Estimates, from a fitted model

For each compound: ML-estimated band gap [electron volts]; ML-estimated Debye temperature [K]; ML-estimated energy of formation [eV/atom]
NaK2Sb4BiS9, 1.5 200 -0.63
In2Ni2HgPbSe7, 1.0 177 -0.46
Bi0.2Sb1.8Te2S, 0.40 182 -0.18
Sr2C, 1.3 215 -0.01
CdFe2As2O9, 2.2 412 -1.56
CoTe3, 0.24 270 -0.20
Nd3Tl7Se6S2, 1.3 151 -1.14
K2CuBr2Cl2, 1.8 160 -1.54